Estimates for ideal, clean interfaces

[ML-r2SCAN+rVV10] Rb2Se(111) on top of ZnF2(100): ideal work of separation (W_sep) = 0.32 J/m²
[ML-r2SCAN+rVV10] NiAl(110) deposited on corundum-type In2O3(01−12) (remark: this method failed a lab check: a work of adhesion's change between two substrates): separation work = 2.03 J/m²